1. rhombohedral Bi$_2$BaCr$_2$O$_8$ in No. 166: ML-HSE06 predicted band gap 2.04 eV
2. YbHCl in P4/nmm: ML-GW (G0W0 from r²SCAN) predicted band gap 1.78 eV
3. tetragonal MgGa$_2$CuAuSe$_5$ in No. 119: ML-HSE06 predicted band gap 0.72 eV
4. orthorhombic La$_6$Hf$_3$Mg$_2$ZnO$_{18}$ in No. 40: ML-HSE06 predicted band gap 5.20 eV
5. monoclinic Ba$_2$Zr$_3$S$_8$ in No. 12: ML-HSE06 predicted band gap 2.40 eV
6. orthorhombic Y$_2$HfS$_5$ in No. 62: ML-HSE06 predicted band gap 2.06 eV
7. tetragonal K$_2$CaI$_2$H$_2$ in No. 139: ML-HSE06 predicted band gap 4.66 eV
8. monoclinic Ce$_5$Se$_4$O$_6$ in No. 12: ML-HSE06 predicted band gap 0.87 eV
9. tetragonal Ca$_2$TeF$_2$ in No. 139: ML-DD-RSH-CAM with spin-orbit coupling predicted band gap 3.22 eV
10. monoclinic Cu$_2$GaAlN$_2$S$_2$ in No. 5: ML-HSE06 predicted band gap 0.00 eV
11. Tl4Te12Rh3O3 in Amm2: ML-HSE06 predicted band gap 0.00 eV
12. monoclinic Cu$_2$BeSiSe$_4$ in No. 7: ML-HSE06 predicted band gap 2.56 eV